Estimated by a model fitted to DFT

Pm-3m YbPd(110) on F-43m ZnS(110); estimated r2SCAN+rVV10 (remark: this method failed a lab check: work of separation); interface separation energy 1.37 J m-2
Pm-3m CuAu3(110) on C2/m Ni3Sn4(20-1); estimated r2SCAN+rVV10; interface separation energy 2.18 J m-2
Fe3Al (110) [Fm-3m]/InGaO3 (0001) [P6_3/mmc] interface; estimated r2SCAN+rVV10 (remark: this method failed a lab check: work of separation); interface separation energy 2.47 J m-2
NbB (111) [Cmcm]/ZrTe (10-11) [P-6m2] interface; estimated r2SCAN+rVV10; interface separation energy 3.16 J m-2
Zr3AlN (001) [Cmcm]/TaGe2 (0001) [P6_222] interface; estimated r2SCAN+rVV10; interface separation energy 3.29 J m-2
Li (110) [Im-3m]/Sr3SiO (010) [Pnma] interface; estimated r2SCAN+rVV10 (remark: this method failed a lab check: work of separation); interface separation energy 1.02 J m-2
GaAs (110) [F-43m]/BeF2 (10-11) [P3_121] interface; estimated r2SCAN+rVV10; interface separation energy 0.32 J m-2
V3Sb (110) [Pm-3n]/ZnTe (110) [F-43m] interface; estimated r2SCAN+rVV10 (remark: this method failed a lab check: work of separation); interface separation energy 2.75 J m-2
Nb5Te4 (100) [I4/m]/Cu3VS4 (110) [P-43m] interface; estimated r2SCAN+rVV10 (remark: this method failed a lab check: work of separation); interface separation energy 0.59 J m-2
CaCl2 (010) [Pnnm]/GaSb (110) [F-43m] interface; estimated r2SCAN+rVV10; interface separation energy 0.67 J m-2
R-3c Fe2O3(10-11) on Pnma Ca2Ge(001); estimated r2SCAN+rVV10; interface separation energy 2.58 J m-2
Au (111) in contact with Sr2TiO4 (001); estimated r2SCAN+rVV10 (remark: this method failed a lab check: a work of adhesion's change between two substrates); work of interfacial separation per unit area 0.81 J m-2